Compound  Space group  Theory  rms electron group velocity at EF [×10⁵ m/s]
intermetallic La3AgZn3  Imm2, #44  ML-r2SCAN meta-GGA  2.92
Ti3V2Ge6  Pmmn  ML-r2SCAN meta-GGA  2.33
Nb4Mg2C (niobium magnesium carbide)  Fd-3m, #227  ML-r2SCAN meta-GGA  2.31
Ca3Al4Hf6  C2/m  ML-r2SCAN meta-GGA  2.57